ML estimates.

HfSiS/ML PtTe₂; ML-r2SCAN+rVV10 with HSE06 band edges (remark: this method failed a lab check); n-type Schottky barrier height: 0.82 eV
CoSi₂ (111)/ML SnS; ML-r2SCAN+rVV10 with HSE06 band edges (remark: this method failed a lab check); n-type Schottky barrier height: 1.32 eV
Os (101̄0)/ML GaS; ML-r2SCAN+rVV10 with HSE06 band edges (remark: this method failed a lab check); n-type Schottky barrier height: 0.90 eV
Pt (100)/ML GeSe; ML-r2SCAN+rVV10 with HSE06 band edges (remark: this method failed a lab check); n-type Schottky barrier height: 0.82 eV
Ta (110)/ML WSi₂N₄; ML-r2SCAN+rVV10 with HSE06 band edges (remark: this method failed a lab check); n-type Schottky barrier height: 1.29 eV
CoSi₂ (111)/ML WSSe (Se side down); ML-r2SCAN+rVV10 with HSE06 band edges (remark: this method failed a lab check); n-type Schottky barrier height: 1.68 eV
Mg (0001)/ML WSSe (S side down); ML-r2SCAN+rVV10 with HSE06 band edges (remark: this method failed a lab check); n-type Schottky barrier height: 0.34 eV
WSi₂ (110)/ML MoSSe (S side down); ML-r2SCAN+rVV10 with HSE06 band edges (remark: this method failed a lab check); n-type Schottky barrier height: 0.44 eV
TiS₂/ML PtTe₂; ML-r2SCAN+rVV10 with HSE06 band edges (remark: this method failed a lab check); n-type Schottky barrier height: 1.03 eV
Zn (101̄0)/ML MoTe₂; ML-r2SCAN+rVV10 with HSE06 band edges (remark: this method failed a lab check); n-type Schottky barrier height: 0.61 eV
TiN (100)/ML GaTe; ML-r2SCAN+rVV10 with HSE06 band edges (remark: this method failed a lab check); n-type Schottky barrier height: 0.18 eV
NiSi₂ (111)/ML SnO; ML-r2SCAN+rVV10 with HSE06 band edges (remark: this method failed a lab check); n-type Schottky barrier height: 1.65 eV
monolayer PbI2 on Bi(01-12); ML-r2SCAN+rVV10 with HSE06 band edges (remark: this method failed a lab check); n-type Schottky barrier height: -0.09 eV
Al (100)/ML PtSe₂; ML-r2SCAN+rVV10 with HSE06 band edges (remark: this method failed a lab check); n-type Schottky barrier height: 0.94 eV
RuO₂ (110)/ML PbI₂; ML-r2SCAN+rVV10 with HSE06 band edges (remark: this method failed a lab check); n-type Schottky barrier height: 1.17 eV
Ti (0001)/ML MoTe₂; ML-r2SCAN+rVV10 with HSE06 band edges (remark: this method failed a lab check); n-type Schottky barrier height: 0.62 eV